Predictions of a model fitted to DFT for known or invented materials (not calculations).

* a-Al-Si-Ti-O (cation ratio Al:Si:Ti = 63:27:10): ML-r²SCAN (remark: a learned potential made the glass) predicted gap with tail states 3.18 eV
* amorphous La-doped SiO2 (21 cation % La): ML-r²SCAN (remark: a learned potential made the glass) predicted gap with tail states 4.53 eV